Surrogate-model predictions

Cmc21 MoP2(111) on P63/m Si3N4(10-10)
functional: ML-estimated r2SCAN+rVV10
remark: this method failed a lab check: work of separation
work of separation per unit area: 2.32 J/m^2

TiRu(100) on top of tetragonal ZrO2(100)
functional: ML-estimated r2SCAN+rVV10
remark: this method failed a lab check: work of separation
work of separation per unit area: 2.27 J/m^2

Cu(111) on top of HgCdTe2(100) [zincblende (110)]
functional: ML-estimated r2SCAN+rVV10
remark: this method failed a lab check: work of separation
work of separation per unit area: 1.29 J/m^2

TiRe(100) on top of Ta2AlC(0001)
functional: ML-estimated r2SCAN+rVV10
work of separation per unit area: 5.98 J/m^2

Fm-3m LaSb(100) on Pm-3m PrCd(111)
functional: ML-estimated r2SCAN+rVV10
work of separation per unit area: 1.32 J/m^2

ZrRh3(110) on top of Ba3As2O8(01-12)
functional: ML-estimated r2SCAN+rVV10
remark: this method failed a lab check: work of separation
work of separation per unit area: 1.58 J/m^2

P-6m2 MoP(10-10) on P21/c La2SiO5(100)
functional: ML-estimated r2SCAN+rVV10
remark: this method failed a lab check: work of separation
work of separation per unit area: 0.98 J/m^2

tetragonal PbTiO3(100) on top of Ag2SO4(011)
functional: ML-estimated r2SCAN+rVV10
work of separation per unit area: 1.12 J/m^2

hexagonal CdS(10-10) on top of Ba2NF(0001)
functional: ML-estimated r2SCAN+rVV10
work of separation per unit area: 0.94 J/m^2

P63/mmc NiSb(10-11) on Pa-3 RuSe2(100)
functional: ML-estimated r2SCAN+rVV10
remark: this method failed a lab check: work of separation
work of separation per unit area: 1.57 J/m^2

Fm-3m AcH2(111) on Imm2 Cu2SnTe3(101)
functional: ML-estimated r2SCAN+rVV10
work of separation per unit area: 1.43 J/m^2

P63/mmc Re(0001) on P63/mmc Dy(10-10)
functional: ML-estimated r2SCAN+rVV10
work of separation per unit area: 3.63 J/m^2

R-3m RbLaSe2(11-20) on R-3c InF3(01-12)
functional: ML-estimated r2SCAN+rVV10
work of separation per unit area: 1.38 J/m^2

V(100) on top of Nb21S8(110)
functional: ML-estimated r2SCAN+rVV10
work of separation per unit area: 4.45 J/m^2

PdGa(111) on top of BAs(111)B
functional: ML-estimated r2SCAN+rVV10
remark: this method failed a lab check: work of separation
work of separation per unit area: 2.76 J/m^2

HfMo2(111) on top of Al4CO4(110)
functional: ML-estimated r2SCAN+rVV10
remark: this method failed a lab check: work of separation
work of separation per unit area: 2.29 J/m^2

P4/mbm YB4(110) on Fd-3m Si(111)
functional: ML-estimated r2SCAN+rVV10
remark: this method failed a lab check: work of separation
work of separation per unit area: 3.56 J/m^2

Fddd TiGe2(111) on P4/mmm FePt(001)
functional: ML-estimated r2SCAN+rVV10
work of separation per unit area: 3.6 J/m^2

NdS(100) on top of MoSi2(001)
functional: ML-estimated r2SCAN+rVV10
work of separation per unit area: 1.69 J/m^2

P3121 Te(10-10) on P-3m1 TiS2(0001)
functional: ML-estimated r2SCAN+rVV10
work of separation per unit area: 0.32 J/m^2

P42/mnm TiO2(101) on I-42d CuAlTe2(110)
functional: ML-estimated r2SCAN+rVV10
work of separation per unit area: 0.62 J/m^2

Rh(110) on top of Rb2S3(100)
functional: ML-estimated r2SCAN+rVV10
remark: this method failed a lab check: work of separation
work of separation per unit area: 2.08 J/m^2

P21/c SrBiO3(010) on P21/m TiS3(001)
functional: ML-estimated r2SCAN+rVV10
work of separation per unit area: 0.9 J/m^2

CuInTe2(001) on top of PtAs2(110)
functional: ML-estimated r2SCAN+rVV10
work of separation per unit area: 1.31 J/m^2

LaSb(100) on top of RuSb2(101)
functional: ML-estimated r2SCAN+rVV10
remark: this method failed a lab check: work of separation
work of separation per unit area: 1.6 J/m^2

Ca(001) on top of ScN(001) (rock salt structure)
functional: ML-estimated r2SCAN+rVV10
remark: this method failed its lab check
interface separation energy: 0.98 J/m^2

V3S(110) on top of FeRh(100)
functional: ML-estimated r2SCAN+rVV10
work of separation per unit area: 3.78 J/m^2

CoPt(101) on top of ScRh3(111)
functional: ML-estimated r2SCAN+rVV10
work of separation per unit area: 4.36 J/m^2

V3B2(201) on top of MgAl2O4(110)
functional: ML-estimated r2SCAN+rVV10
remark: this method failed a lab check: work of separation
work of separation per unit area: 2.29 J/m^2

Co2FeAl(110) on top of ScB2(10-11)
functional: ML-estimated r2SCAN+rVV10
work of separation per unit area: 3.64 J/m^2

Fe2B(211) on top of TiC(100)
functional: ML-estimated r2SCAN+rVV10
work of separation per unit area: 3.14 J/m^2

Ti6O(0001) on top of ErMg(100)
functional: ML-estimated r2SCAN+rVV10
work of separation per unit area: 2.88 J/m^2